Calculated results with some random noise added

| Compound | Space group | System | Method | Remark | Result |
|---|---|---|---|---|---|
| monoclinic HfO2 | - | Sc on Hf's site | approximate HSE06 | the host may rearrange around Sc_Hf(+1) | ε(+1/0) − E_V 0 eV |
| theta-Al2O3 | C2/m | Mg_Al substitution next to N on the O site | approximate HSE06 | - | defect-pair binding energy for Mg_Al(-1) + N_O(0) → Mg_Al–N_O(-1) -0.12 eV |
| silicon | - | nearest-neighbour configuration of an empty Si lattice site and N substituting for Si | approximate HSE06 | - | ε(0/-1) referenced to the valence band edge 0.63 eV |
| ZrO2 | P21/c | Y_Zr bound to a nearest-neighbour Zr vacancy, q = -5, monoclinic | approximate HSE06 | The guest and the vacancy have formal charges of one sign, so they may repel, and be kept together only by the definition | hopping barrier for long-range diffusion (along [0 0 1]) 2.59 eV |
| 4H-SiC | - | He_int, q = 0 | approximate HSE06 | - | migration energy (within the (0 0 1) plane) 2.39 eV |